Surrogate-model predictions

I41/amd Sn(100) on P4/mbm Ta3B2(110) by estimated r2SCAN+rVV10 => work of separation 3.26 J m-2
Mo(110) grown on Ti2InN(0001) by estimated r2SCAN+rVV10 => work of separation 5.2 J m-2
CaH2(001) grown on LaYO3(110) by estimated r2SCAN+rVV10 => work of separation 1.22 J m-2
NiAl(110) grown on LaSeF(10-14) by estimated r2SCAN+rVV10 (remark: this method failed a lab check: work of separation) => work of separation 1.09 J m-2
Im-3m Li(110) on P63mc Ru7B3(0001) by estimated r2SCAN+rVV10 => work of separation 3.12 J m-2
Pm-3m VRh3(100) on Pnma TiB(001) by estimated r2SCAN+rVV10 => work of separation 5.17 J m-2
Im-3m Na(100) on Cmcm ScGe(001) by estimated r2SCAN+rVV10 => work of separation 0.79 J m-2
K2SnCl6(111) grown on TbPO4(100) by estimated r2SCAN+rVV10 => work of separation 0.55 J m-2
Im-3m Ta(111) on Fd-3m LaPt2(100) by estimated r2SCAN+rVV10 => work of separation 3.85 J m-2
Ir(111) on TiC(110) (rock salt structure) by estimated r2SCAN+rVV10 (remark: this method has passed no lab check, and failed one on pairs that react) => work of separation 5.09 J m-2
Fd-3m LaNi2(111) on F-43m TmNiSb(100) by estimated r2SCAN+rVV10 (remark: this method failed a lab check: work of separation) => work of separation 2.27 J m-2
NdTe(100) grown on Bi2Te2Se(0001) by estimated r2SCAN+rVV10 (remark: this method failed a lab check: work of separation) => work of separation 0.5 J m-2
Ag3Sn(100) grown on B6As(0001) by estimated r2SCAN+rVV10 (remark: this method failed a lab check: work of separation) => work of separation 2.48 J m-2
Cc Cu2SnS3(010) on I-42m Cu2ZnGeS4(110) by estimated r2SCAN+rVV10 => work of separation 0.91 J m-2
Cmcm Zr3AlN(001) on Pm-3m Pd3Sn(110) by estimated r2SCAN+rVV10 => work of separation 3.87 J m-2
Pt3Ge(101) grown on NdHg(111) by estimated r2SCAN+rVV10 => work of separation 3.21 J m-2
Ta5N6(0001) grown on VRh3(111) by estimated r2SCAN+rVV10 => work of separation 3.18 J m-2
NbC(100) grown on ZrNi3(10-10) by estimated r2SCAN+rVV10 => work of separation 3.14 J m-2
PbSe(100) grown on cubic CdS(110) by estimated r2SCAN+rVV10 => work of separation 0.38 J m-2
ThN(100) grown on LaNi2(111) by estimated r2SCAN+rVV10 => work of separation 1.89 J m-2
HoTl(110) grown on Nb3Au(100) by estimated r2SCAN+rVV10 => work of separation 2.99 J m-2
Pm-3m TmAu(111) on R-3m SnSb2Te4(0001) by estimated r2SCAN+rVV10 (remark: this method failed a lab check: work of separation) => work of separation 1.96 J m-2
ZnIn2Se4(100) grown on ZnSe(100) by estimated r2SCAN+rVV10 => work of separation 0.6 J m-2
Fm-3m LaS(100) on P63/mmc Ti(10-11) by estimated r2SCAN+rVV10 => work of separation 1.91 J m-2
CaWO4(001) grown on GaP(100) by estimated r2SCAN+rVV10 => work of separation 0.79 J m-2
NbGa3(112) grown on cubic LaAlO3(110) by estimated r2SCAN+rVV10 (remark: this method failed a lab check: work of separation) => work of separation 1.32 J m-2
Ta2AlC(0001) grown on CsICl2(01-12) by estimated r2SCAN+rVV10 (remark: this method failed a lab check: work of separation) => work of separation 2.49 J m-2
Pd3B(001) grown on TiGa3(112) by estimated r2SCAN+rVV10 => work of separation 2.94 J m-2
TaP(101) grown on Al(111) by estimated r2SCAN+rVV10 => work of separation 2.4 J m-2
YAlO3(100) (orthorhombic perovskite type)/Ce(111) interface by estimated r2SCAN+rVV10 (remark: this method failed a lab check: a work of adhesion's change between two substrates) => work of separation 1.87 J m-2
W2B(001) grown on PtIn2(111) by estimated r2SCAN+rVV10 => work of separation 2.96 J m-2
Mo3Ga(110) grown on CdBr2(0001) by estimated r2SCAN+rVV10 (remark: this method failed a lab check: work of separation) => work of separation 0.99 J m-2